Compound  Symmetry  Functional  Remark  Result
Zn9Ir2Ca  P-42m, No. 111  ML-r²SCAN  -  K_0 108 GPa
Zn4Hf9Ba2O24  Pm, No. 6  ML-r²SCAN  without LO-TO splitting  highest optical phonon frequency at Γ 786 cm^-1